# Surrogate-model predictions for known or invented materials (not simulated directly)

- amorphous Hf76Ba17Bi7 oxide: ML-r2SCAN with HSE06's shift (remark: a learned potential made the glass; this method failed a lab check) estimated optical band gap (Tauc) 4.74 eV
- Zn-Ge-In-O glass (cation ratio Zn:Ge:In = 55:27:18): ML-r2SCAN with HSE06's shift (remark: a learned potential made the glass; this method failed a lab check) estimated optical band gap (Tauc) 2.65 eV
- Y-Ta-Ca-O glass (cation ratio Y:Ta:Ca = 70:16:14): ML-r2SCAN with HSE06's shift (remark: a learned potential made the glass; this method failed a lab check) estimated optical band gap (Tauc) 5.13 eV
- Zr15.2La14.4Hf10.4O34.2N25.8 glass: ML-r2SCAN with HSE06's shift (remark: a learned potential made the glass; this method failed a lab check) estimated optical band gap (Tauc) 3.18 eV
- amorphous Al85In15 oxide: ML-r2SCAN with HSE06's shift (remark: a learned potential made the glass; this method failed a lab check) estimated optical band gap (Tauc) 4.24 eV
- B-Mg-Si-La-O glass (cation ratio B:Mg:Si:La = 35:33:21:11): ML-r2SCAN with HSE06's shift (remark: a learned potential made the glass; this method failed a lab check) estimated optical band gap (Tauc) 6.68 eV
- Zr32.2Hf3.8La2.3O33.9N27.7 glass: ML-r2SCAN with HSE06's shift (remark: a learned potential made the glass; this method failed a lab check) estimated optical band gap (Tauc) 3.08 eV
- Zr-Hf-Al-O glass (cation ratio Zr:Hf:Al = 46:44:10): ML-r2SCAN with HSE06's shift (remark: a learned potential made the glass; this method failed a lab check) estimated optical band gap (Tauc) 5.24 eV
- amorphous As27In11S30Se32: ML-r2SCAN with HSE06's shift (remark: a learned potential made the glass; this method failed a lab check) estimated optical band gap (Tauc) 1.70 eV
- Si31.3Ti3Na3O48.3N14.4 glass: ML-r2SCAN with HSE06's shift (remark: a learned potential made the glass; this method failed a lab check) estimated optical band gap (Tauc) 4.01 eV
- amorphous Al43Si34Hf23 oxide: ML-r2SCAN with HSE06's shift (remark: a learned potential made the glass; this method failed a lab check) estimated optical band gap (Tauc) 6.08 eV
- (Hf0.54Si0.27Ge0.19)O2 glass: ML-r2SCAN with HSE06's shift (remark: a learned potential made the glass; this method failed a lab check) estimated optical band gap (Tauc) 5.63 eV
- amorphous Hf62Si15Sr12Zr11 oxide: ML-r2SCAN with HSE06's shift (remark: a learned potential made the glass; this method failed a lab check) estimated optical band gap (Tauc) 5.55 eV
- silicon-antimony-selenium glass (12 at.% Si, 19 at.% Sb and 69 at.% Se): ML-r2SCAN with HSE06's shift (remark: a learned potential made the glass; this method failed a lab check) estimated optical band gap (Tauc) 1.57 eV
- amorphous Si48La31Ba21 oxide: ML-r2SCAN with HSE06's shift (remark: a learned potential made the glass; this method failed a lab check) estimated optical band gap (Tauc) 6.12 eV
- Pb/Zr-doped SiO2 glass (12 cation % Pb and 2 cation % Zr): ML-r2SCAN with HSE06's shift (remark: a learned potential made the glass; this method failed a lab check) estimated optical band gap (Tauc) 5.41 eV